These calculated values have been blurred a little, so none is exact

2H-MoS2 [P63/mmc], O on S's site next to Ti on Mo's site / approximate HSE06 hybrid DFT / charge-state transition level (0/1−) under the CBM: 0.99 eV
theta-Al$_{2}$O$_{3}$, oxygen divacancy / approximate HSE06 hybrid DFT (remark: at or just beyond a band edge in HSE06) / charge-state transition level (1−/2−) under the CBM: -0.49 eV
3C-SiC [F-43m], B on C's site next to N on C's site / approximate HSE06 hybrid DFT / charge-state transition level (1+/0) under the CBM: 1.86 eV
hafnon (HfSiO$_{4}$), phosphorus-on-silicon substitution complexed with hydrogen in an interstitial position / approximate HSE06 hybrid DFT (remark: some electrons of P_Si–H_i(-4) may be the host's own; the host may rearrange around P_Si–H_i(-6); some electrons of P_Si–H_i(-6) may be the host's own; P_Si–H_i(-6) may not be converged) / charge-state transition level (4−/6−) under the CBM: -0.3 eV
zinc oxide (ZnO), tin-on-zinc substitution complexed with hydrogen in an interstitial position / approximate HSE06 hybrid DFT (remark: Sn_Zn–H_i(+3) is lower with its parts further apart) / charge-state transition level (3+/1+) under the CBM: 1.2 eV
m-HfO$_{2}$, niobium-on-hafnium substitution complexed with a strontium-on-hafnium substitution / approximate HSE06 hybrid DFT (remark: the host may rearrange around Nb_Hf–Sr_Hf(+1)) / charge-state transition level (1+/1−) under the CBM: 4.91 eV